Learned estimates of DFT results for known or invented materials (not simulated directly)

ML-r²SCAN predicts that monoclinic Na3ScF6 has a bulk modulus of 50 GPa. ML-r²SCAN with HSE06 band edges predicts that a SrVO3 contact on AlN(000-1) (remark: this method failed a lab check) has an electron barrier of 4.3 eV.